Surrogate-model predictions

## VN (100)/Cu₃VSe₄ (100) interface
surrogate r2SCAN+rVV10 results
remark: this method failed a lab check: work of separation
work of separation (WoS): 0.99 J/m2

## Rb₂SnCl₆ (100)/CsCuO (100) interface
surrogate r2SCAN+rVV10 results
work of separation (WoS): 0.45 J/m2

## Ta₂O₅ (100)/NaRhO₂ (0001) interface
surrogate r2SCAN+rVV10 results
work of separation (WoS): 1.01 J/m2

## MnF₂ (110)/MgWO₄ (111̄) interface
surrogate r2SCAN+rVV10 results
work of separation (WoS): 1.01 J/m2

## Nb₅Se₄ (110)/BaNiF₆ (101̄0) interface
surrogate r2SCAN+rVV10 results
remark: this method failed a lab check: work of separation
work of separation (WoS): 1.57 J/m2

## Pm-3m RbHgF3(100) on I4/mmm SnF4(001)
surrogate r2SCAN+rVV10 results
work of separation (WoS): 0.23 J/m2

## V₂AlC (101̄0)/SrMg₂As₂ (101̄1) interface
surrogate r2SCAN+rVV10 results
remark: this method failed a lab check: work of separation
work of separation (WoS): 1.04 J/m2

## Cr₅B₃ (001)/ZnSiAs₂ (100) interface
surrogate r2SCAN+rVV10 results
remark: this method failed a lab check: work of separation
work of separation (WoS): 3.15 J/m2

## cubic C (111)/CdCl₂ (0001) interface
surrogate r2SCAN+rVV10 results
work of separation (WoS): 0.13 J/m2

## Ti₂InN (0001)/BaF₂ (111) interface
surrogate r2SCAN+rVV10 results
remark: this method failed a lab check: work of separation
work of separation (WoS): 0.89 J/m2

## MgPd (111)/CeO₂ (111) interface
surrogate r2SCAN+rVV10 results
remark: this method failed a lab check: work of separation
work of separation (WoS): 1.42 J/m2

## TlBr (110)/C-type Pr₂O₃ (110) interface
surrogate r2SCAN+rVV10 results
work of separation (WoS): 0.87 J/m2